Be8Ni8Ir3Os3 (R-3) was studied in ML-r²SCAN, where its bulk resistivity at room temperature equals 39 μΩ·cm. TiP2 (I41/amd) was studied in ML-r²SCAN, where its bulk resistivity at room temperature equals 31 μΩ·cm. Y3Cu4Ga2Ge2 (Immm) was studied in ML-PBEsol, where its bulk resistivity at room temperature equals 23 μΩ·cm. Within ML-PBEsol, HfTaFe2 (Fm-3m) is found to have a bulk resistivity at room temperature of 17 μΩ·cm. Within ML-r²SCAN, Li2Mg4Al3In3 (Cmcm) is found to have a bulk resistivity at room temperature of 19 μΩ·cm. Within ML-r²SCAN, La9Mg2Sc4Ga27 (Fmm2) is found to have a bulk resistivity at room temperature of 75 μΩ·cm. Ta3BaN (Pm-3m) was studied in ML-PBEsol, where its bulk resistivity at room temperature equals 30 μΩ·cm. TiRu3Al2 (P-3m1) was studied in ML-r²SCAN, where its bulk resistivity at room temperature equals 17 μΩ·cm.